amorphous Si70Al23B7 oxide; ML-DFT-r2SCAN (remark: a learned potential made the glass); static relative permittivity 4.33
cubic Mo in Fm$\bar{3}$m, Fe as a dilute alloying solute; ML-DFT-r2SCAN; solution energy referenced to the solute's elemental chemical potential 0.64 eV
a-Fe$_{37}$Nb$_{39}$Co$_{24}$; ML-DFT-r2SCAN (remark: a learned potential made the glass); mass per unit volume 8.40 g/cm^3
CsK2Au3Sb2 in R-3m, interstitial K; an ML model of the study of a defect (r2SCAN+rVV10, against HSE06's band edges) (remark: further charges may be stable); ΔH$_{f}$ of the defect at E$_{F}$ = E$_{VBM}$ + E$_{g}$/2 in its most favorable growth limit 1.11 eV
(101) monoclinic Na$_{2}$Zn(OH)$_{4}$ surface in P2$_{1}$/c; ML-r2SCAN+rVV10; surface energy per unit area 0.45 J/m²
tetragonal Sr$_{2}$BiNiO$_{6}$ in I4/m; ML-r2SCAN+U; effective mass (holes) 0.98 m_e
monoclinic Ac$_{2}$Nd$_{4}$Hg$_{9}$O$_{18}$ in C2/m; ML-DFT-r2SCAN (remark: 4f levels left out); predicted VBM–CBM gap 2.53 eV
Pd4BBi in C2/c; ML-DFT-r2SCAN; formation energy from the elements -0.23 eV/atom
(201) tetragonal Dy$_{2}$GaGe$_{2}$ surface in P4/mbm; ML-DFT-r2SCAN; WF 3.86 eV
rhombohedral MoO$_{2}$ in R3m, neutral O monovacancy ($\mathrm{V_{O}}$), O-rich; ML-r2SCAN+rVV10; E$_{form}$ 4.43 eV
Mo (100) (Im$\bar{3}$m) on RbPrSe$_{2}$ (10$\bar{1}$4) (R$\bar{3}$m); ML-r2SCAN+rVV10 with HSE06 band edges (remark: this method failed a lab check; 4f levels left out); n-SBH 0.35 eV
Pr3NbO7 in Cmcm; ML-DFT-r2SCAN (remark: 4f levels left out); predicted VBM–CBM gap 3.34 eV